Rough figures, taken from calculations and perturbed at random.

Density functional theory with approximate r2SCAN meta-GGA puts the vacancy formation energy (Evf) for vacancy-assisted diffusion of substitutional Cr on Al sites in fcc aluminum (remark: The lowest form has the vacancy as far from the guest as the definition allows, so they may repel, and be kept together only by the definition) at about 0.9 eV.
Approximate HSE06 hybrid DFT predicts the metastable (6+/5+) defect level below the bottom of the conduction band for a complex of a Ti atom occupying a Hf lattice site and a C atom occupying an O lattice site in monoclinic ordered Hf0.5Zr0.5O2 (Pc, No. 7, ordered alloy structure) (remark: the host may rearrange around C_O–Ti_Hf(+6); C_O–Ti_Hf(+6) may not be converged) to be about 2.8 eV.
In the approximate r2SCAN meta-GGA description of C on O's site next to Hf on Zr's site in monoclinic ZrO2 (P21/c), the (3+/1+) defect level above the top of the valence band is about 2.43 eV.
For interstitial Li diffusion in 3C-silicon carbide (+1 charge state), the approximate HSE06 hybrid DFT 3D migration barrier is 2.08 eV.
Using approximate HSE06+SOC, we find that the segregation energy relative to the bulk for Al_Si in the film at the a-Ti0.50Si0.50/Si interface (sample 6, site 1, neighbors: 2 Ti, 4 Si) is -1.65 eV.
This section concerns a complex of a Si atom occupying a Ga lattice site and a Be atom occupying a Ga lattice site in beta-gallia, whose Eb for Be_Ga^1- + Si_Ga^1+ ⇌ (Be_Ga–Si_Ga)^0 (isolated defects minus complex) in approximate PBE0 is about 0.62 eV.
Entry for a Σ3 twist (110) grain boundary in Mo with C in hole 1: approximate r2SCAN meta-GGA segregation energy normalized by the number of defects = -0.98 eV.
We consider 1L MoTe2 on a Re(0001) electrode, for which the approximate r2SCAN+rVV10 work per unit area to rigidly separate the interface is about 0.99 J/m^2.
The approximate r2SCAN meta-GGA number for the energy of segregation to the interface from within Si0.5Ge0.5 of Na as an interstitial at the interface of Si0.5Ge0.5 on Ge(001) (0.78×10¹⁴ per cm²) (remark: the alloy is an ordered stand-in) is about -0.03 eV.
[approximate HSE06 hybrid DFT] The (0/2-) defect level above the top of the valence band for a complex of a Mg atom occupying a Zr lattice site and a Hf atom occupying a Zr lattice site in monoclinic zirconium oxide (P21/c, No. 14) is 1.6 eV.
We report the approximate r2SCAN+rVV10 with HSE06 band edges valence-band offset (BaTiO3 minus ZnCr2O4) for BaTiO3(100) (P4mm)/ZnCr2O4(100) (Fd-3m) as about 0.0 eV.
Result for vacancy-assisted diffusion of substitutional F on O sites in polar orthorhombic hafnium dioxide (+1 charge state) (remark: At the highest saddle the closed shell isn't the lowest electronic state; If the spin changes on the way, to 2 unpaired electrons, the barrier in r2SCAN could be as low as 2.42 eV; If the spin changes on the way, to 2 unpaired electrons, the barrier in HSE06 could be as low as 2.57 eV; In r2SCAN, in the smaller cell, this record's own spin lies at only 1.73 eV at the highest saddle of the path with 2 unpaired electrons), approximate r2SCAN meta-GGA level, highest saddle-point energy for solute jumps: 2.40 eV.
